# Estimates from a network trained on simulations for materials that may not exist

[ML-r²SCAN with HSE06's shift] amorphous Sn0.48Mg0.41W0.11O1.7 (remark: a learned potential made the glass; this method failed a lab check): estimated Tauc band gap = 3.54 eV
[ML-r²SCAN with HSE06's shift] amorphous Zr–Se (40 at.% Zr and 60 at.% Se) (remark: a learned potential made the glass; this method failed a lab check): estimated Tauc band gap = 2.22 eV
[ML-r²SCAN with HSE06's shift] amorphous aluminum titanium oxynitride (Ti/(Al+Ti) = 0.15, N/(N+O) = 0.72) (remark: a learned potential made the glass; this method failed a lab check): estimated Tauc band gap = 3.41 eV
[ML-r²SCAN with HSE06's shift] amorphous Hf43Ti33Al24 oxide (remark: a learned potential made the glass; this method failed a lab check): estimated Tauc band gap = 4.28 eV
[ML-r²SCAN with HSE06's shift] amorphous As33S35Te32 (remark: a learned potential made the glass; this method failed a lab check): estimated Tauc band gap = 1.03 eV
[ML-r²SCAN with HSE06's shift] amorphous Bi63Mo37 oxide (remark: a learned potential made the glass; this method failed a lab check): estimated Tauc band gap = 3.55 eV
[ML-r²SCAN with HSE06's shift] amorphous Ge0.37Te0.52Se0.11 (remark: a learned potential made the glass; this method failed a lab check): estimated Tauc band gap = 0.52 eV
[ML-r²SCAN with HSE06's shift] amorphous Ge0.58Te0.17S0.25 (remark: a learned potential made the glass; this method failed a lab check): estimated Tauc band gap = 0.45 eV
[ML-r²SCAN with HSE06's shift] amorphous La40Sr36Nb24 oxide (remark: a learned potential made the glass; this method failed a lab check): estimated Tauc band gap = 4.68 eV
[ML-r²SCAN with HSE06's shift] amorphous Zn0.86Al0.14O1.07 (remark: a learned potential made the glass; this method failed a lab check): estimated Tauc band gap = 2.45 eV
[ML-r²SCAN with HSE06's shift] amorphous Ge14S58Te28 (remark: a learned potential made the glass; this method failed a lab check): estimated Tauc band gap = 1.18 eV
[ML-r²SCAN with HSE06's shift] amorphous Ge0.9Ta0.1O2.05 (remark: a learned potential made the glass; this method failed a lab check): estimated Tauc band gap = 5.04 eV
[ML-r²SCAN with HSE06's shift] amorphous Zn41Si35Mg24 oxide (remark: a learned potential made the glass; this method failed a lab check): estimated Tauc band gap = 4.04 eV
[ML-r²SCAN with HSE06's shift] amorphous Y52B28Zr12La8 oxide (remark: a learned potential made the glass; this method failed a lab check): estimated Tauc band gap = 5.59 eV
[ML-r²SCAN with HSE06's shift] amorphous Si86Ti14 oxide (remark: a learned potential made the glass; this method failed a lab check): estimated Tauc band gap = 5.12 eV
[ML-r²SCAN with HSE06's shift] amorphous Ta90Fe10 oxide (remark: a learned potential made the glass; this method failed a lab check): estimated Tauc band gap = 4.54 eV
[ML-r²SCAN with HSE06's shift] amorphous In15As13Sn8Se64 (remark: a learned potential made the glass; this method failed a lab check): estimated Tauc band gap = 1.28 eV
[ML-r²SCAN with HSE06's shift] amorphous Si0.65Mg0.26W0.09O1.83 (remark: a learned potential made the glass; this method failed a lab check): estimated Tauc band gap = 5.02 eV
[ML-r²SCAN with HSE06's shift] amorphous Zr0.51Si0.32Pb0.09Al0.08O1.87 (remark: a learned potential made the glass; this method failed a lab check): estimated Tauc band gap = 5.06 eV
[ML-r²SCAN with HSE06's shift] amorphous Si58La42 oxynitride with 48% N (remark: a learned potential made the glass; this method failed a lab check): estimated Tauc band gap = 4.11 eV
[ML-r²SCAN with HSE06's shift] amorphous P79Al21 oxynitride with 25% N (remark: a learned potential made the glass; this method failed a lab check): estimated Tauc band gap = 6.03 eV
[ML-r²SCAN with HSE06's shift] amorphous Si59Hf41 oxide (remark: a learned potential made the glass; this method failed a lab check): estimated Tauc band gap = 6.11 eV
[ML-r²SCAN with HSE06's shift] amorphous As45Si55 (remark: a learned potential made the glass; this method failed a lab check): estimated Tauc band gap = 1.35 eV
[ML-r²SCAN with HSE06's shift] amorphous Hf80Sr20 oxynitride with 50% N (remark: a learned potential made the glass; this method failed a lab check): estimated Tauc band gap = 3.23 eV
[ML-r²SCAN with HSE06's shift] amorphous Ti0.07Se0.93 (remark: a learned potential made the glass; this method failed a lab check): estimated Tauc band gap = 1.40 eV
[ML-r²SCAN with HSE06's shift] amorphous boron aluminum silicon oxynitride (Al/(B+Al+Si) = 0.41, Si/(B+Al+Si) = 0.06, N/(N+O) = 0.36) (remark: a learned potential made the glass; this method failed a lab check): estimated Tauc band gap = 5.20 eV
[ML-r²SCAN with HSE06's shift] In0.68Ta0.08As0.17Sb0.07 glass (remark: a learned potential made the glass; this method failed a lab check): estimated Tauc band gap = 0.84 eV
[ML-r²SCAN with HSE06's shift] amorphous P0.44La0.42Zr0.14O2.01 (remark: a learned potential made the glass; this method failed a lab check): estimated Tauc band gap = 5.98 eV
[ML-r²SCAN with HSE06's shift] amorphous Ga0.46As0.26S0.28 (remark: a learned potential made the glass; this method failed a lab check): estimated Tauc band gap = 1.37 eV
[ML-r²SCAN with HSE06's shift] amorphous As0.29Sb0.55Te0.16 (remark: a learned potential made the glass; this method failed a lab check): estimated Tauc band gap = 0.27 eV
[ML-r²SCAN with HSE06's shift] amorphous Ge0.05As0.61Te0.19S0.15 (remark: a learned potential made the glass; this method failed a lab check): estimated Tauc band gap = 0.85 eV
[ML-r²SCAN with HSE06's shift] amorphous Hf0.81Si0.19O2 (remark: a learned potential made the glass; this method failed a lab check): estimated Tauc band gap = 5.64 eV